Values estimated by a neural network (not first-principles results):

ML-r²SCAN predicts that Pb2(CO3)(P2O3) (Pnma) has an electron effective mass of 1.05 m0. ML-HSE06+SOC predicts that Si0.5Ge0.4375Sn0.0625/Ge on GaAs(001) (remark: this method failed a lab check) has a valence band offset ΔE_v (positive if lower in Ge) of -0.31 eV. ML-r²SCAN+rVV10 gives Al2MoO6 (P2_1/c, No. 14) an electron effective mass of 1.55 m0. ML-GGA-PBEsol predicts that Sc3TeAs3S2 (P4_332, No. 212) has an estimated band gap of 0.00 eV. ML-HSE06 on a learned potential's paths predicts that Sr vacancy migration in Sr5Si2As6 (Pbam, No. 55) (ion charge: 2, path: the easiest) has a migration barrier E_m of 0.67 eV. ML-r²SCAN+rVV10 gives P-6m2 NbN(10-10) deposited on P6_3/mmc Ru(0001) (remark: this method failed a lab check) a work of separation W_sep of 3.44 J/m^2. ML-r²SCAN+rVV10 predicts that Pm-3m HoHg(100) deposited on F-43m CuI(110) (remark: this method failed a lab check) has a work of separation W_sep of 1.88 J/m^2. ML-r²SCAN+rVV10 predicts that Cu2SnO4 (Cmmm, No. 65) (temperature: 300) has an isotope-pure κ_ph at room temperature, averaged over directions (BTE, r2SCAN) of 16.7 W/m-K. an ML model of a dielectric-dependent hybrid+SOC predicts that a PbHf0.75Sn0.25O3/BiYO3 heterostructure grown on LaAl0.5Ga0.5O3(001) (remark: this method failed a lab check) has a conduction band offset ΔE_c (positive if lower in PbHf0.75Sn0.25O3) of 0.99 eV. ML-r²SCAN+rVV10 predicts that PtGe3S8 (C2) (at 300 K) has a lattice thermal conductivity κ_l in the absence of isotopic disorder of 13.5 W/m-K. ML-HSE gives a (001) slab of Ba2WO5 (C2/m, No. 12) (from the bulk band edges) an ionization potential of 5.62 eV. ML-HSE gives ordered GaSb0.5As1.5 (Cm, No. 8) an estimated band gap of 0.56 eV. ML-r²SCAN+rVV10 gives amorphous Ge8Se11Si8Ta73 (remark: a learned potential made the glass) a density of 13.89 g/cm^3. ML-r²SCAN+rVV10 predicts that P-4m2 AlInAs2(001) [zincblende (100)] on Pnma ThS2(011) (remark: this method failed a lab check) has a work of separation W_sep of 0.63 J/m^2. ML-r²SCAN predicts that a (111) slab of ordered Ge0.125Si0.875C (P-4m2, No. 115) has a surface energy σ of 3.37 J/m^2. ML-r²SCAN+U and HSE06 predicts that ZnSeSF5 (P2, No. 3) has a static k value of 5.47.